Surrogate-model predictions

ML-r2SCAN+rVV10 gives the vanadium nitride (100)/copper germanium telluride (010) interface a work of interfacial separation of 0.65 J/m2.
ML-r2SCAN+rVV10 predicts that sodium(110) on top of rock salt-type tantalum carbide (001) (remark: this method has passed no lab check, and failed one on pairs that react) has a work of separation (WoS) of 0.93 J/m2.
ML-r2SCAN+rVV10 predicts that the zirconium monotelluride (10-11)/pentamolybdenum trisilicide (100) interface has a work of interfacial separation of 3.05 J/m2.
ML-r2SCAN+rVV10 gives the nickel ditelluride (0001)/PdCoO2(01-12) interface a work of interfacial separation of 0.96 J/m2.